Machine-learning estimates, not calculations

With ML-estimated HSE06, we obtain for La on the B sublattice with a single Sn atom replacing B as its nearest neighbour in c-BAs a pair binding energy for a Fermi level at the conduction band's bottom of -0.2 eV.
Calculations on the Be-on-Ge substitution immediately neighbouring Ni at an interstitial site in rutile GeO2 with ML-predicted HSE06 (remark: shallow levels aren't counted) yield a thermodynamic charge transition level (+1/0) from the valence band of 0.42 eV.
With ML-predicted HSE06, we obtain for the nearest-neighbour configuration of Te occupying one Si site and the B-on-Si substitution in 4H-SiC a binding energy at E_F = mid-gap of 1.1 eV.
With surrogate HSE06, we obtain for a single C atom replacing S in the first coordination shell of the Ge-on-Mo substitution in 2H-MoS2 (space group P63/mmc) a binding energy (positive if they attract) (between neutral defects) of 0.34 eV.
With ML-estimated r2SCAN, we obtain for the interstitial Pt atom [0] in zinc-blende GaP a hopping barrier for long-range diffusion of 0.65 eV.
Calculations on Ca on the Ga site next to P substituting for O in beta-Ga2O3 (space group C2/m) with estimated HSE06 yield a fixed-charge binding energy for Ca_Ga(-1) + P_O(0) → Ca_Ga–P_O(-1) of -0.22 eV.
Calculations on a complex of an As_Si substitution and a sodium atom at an interstitial site in silicon with ML-estimated HSE06 yield a binding energy in the neutral charge state of 0.09 eV.
Calculations on Si on O's site next to Y on Hf's site in monoclinic HfO2 with ML-HSE06 yield a charge-neutral pair binding energy of 3.01 eV.
With estimated r2SCAN, we obtain for Mg_Zr–V_Zr pair [-6] in ZrO2 (space group P42/nmc) (tetragonal) a rate-limiting migration barrier of 2.6 eV.
Calculations on a nearest-neighbor pair of a Hf atom occupying a Zn site and C at a Zn site in wurtzite ZnO with surrogate HSE06 yield a fixed-charge binding energy for C_Zn(0) + Hf_Zn(+2) → C_Zn–Hf_Zn(+2) of 0.81 eV.
With surrogate HSE06, we obtain for Te occupying one O site in the first coordination shell of substitutional Hf on the In site in bixbyite In2O3 (space group Ia-3) a binding energy (attraction positive) for Hf_In(+1) + Te_O(+2) → Hf_In–Te_O(+3) of -0.59 eV.
Calculations on vacancy-mediated chlorine diffusion in AlN (space group P63mc) (wurtzite, on N's site, paired with a vacancy of N, charge +3) with ML-predicted r2SCAN yield a migration enthalpy of 4.56 eV.
With ML-r2SCAN, we obtain for interstitial Cl atoms [+1] in La2O3 (space group P-3m1) (hexagonal) a long-range migration barrier of 1.08 eV.
With surrogate HSE06, we obtain for an extra Li atom between lattice sites directly beside the Li_i defect in zinc-blende GaAs (space group F-43m) a binding energy of the complex formed via Li_i(+1) + Li_i(+1) + 2 e⁻ → Li_i–Li_i(0) of -0.12 eV.
With estimated HSE06, we obtain for the nearest-neighbour configuration of substitutional Zr on the Y site and Sr substituting for Y in bixbyite Y2O3 a binding energy (positive if they attract) (Fermi level at the conduction band's bottom) of -0.12 eV.
With ML-predicted r2SCAN, we obtain for diffusing Ta interstitials [+3] in HfSiO4 (space group I41/amd) (zircon-type) a migration energy of 0.68 eV.
With ML-estimated HSE06, we obtain for a complex of As at an In site and Re in place of one In atom in zinc-blende InP (space group F-43m) a binding energy of the pair in charge state +1 of 0.29 eV.
Calculations on the Ta_B-Be_i pair in c-BN with ML-estimated HSE06 yield a binding energy (positive if they attract) (between neutral defects) of 1.91 eV.
Calculations on Te substituting for O with Sc occupying one In site as its nearest neighbour in InGaZnO4 (space group P2/m) (an ordered alloy) with surrogate HSE06 (remark: shallow levels aren't counted) yield a position of the +4/+2 level above the VBM of 0.46 eV.
Calculations on Cd on Al's site next to Li on Al's site in α-Al2O3 with ML-predicted HSE06 (remark: shallow levels aren't counted) yield a -1/-2 level below the conduction band minimum of 6.38 eV.
Calculations on the As_Ga-Mn_i complex in wurtzite GaN with estimated HSE06 yield a binding energy at E_F = the valence band's top of -2.33 eV.
With surrogate HSE06, we obtain for C on Zn's site next to La on Zn's site in cubic ZnS (remark: shallow levels aren't counted) a thermodynamic +1/-1 level above the valence band of 2.47 eV.
With ML-estimated HSE06, we obtain for Zn on Ge's site next to Zn on Ge's site in germanium a binding energy in the neutral charge state of -0.11 eV.
Calculations on the first-neighbour pair formed by Hf on the Al sublattice and one Ga atom in place of a host La atom in rhombohedral LaAlO3 with ML-predicted HSE06 (remark: shallow levels aren't counted) yield a transition level above valence band (+3/+2) of 0.01 eV.